These calculated values have been blurred a little, so none is exact

β-Si3N4, P_Si-O_i complex
functional: approximate HSE06
+1/0 transition level relative to the CBM (downward): 4.54 eV

polar orthorhombic HfO2, one Ta atom in place of a host Hf atom and substitutional Al on the Hf site on neighbouring sites
functional: approximate HSE06
distance of the -1/-2 level below the conduction band: 0.66 eV

4H-SiC (P63mc), Al on Si's site next to interstitial O
functional: approximate HSE06
transition level below conduction band (+1/0): 3.11 eV

α-Al2O3, single Al vacancy adjacent to substitutional Cl on the O site
functional: approximate HSE06
remark: Cl_O–v_Al can rearrange into a lower defect
transition level below conduction band (-1/-2): 5.7 eV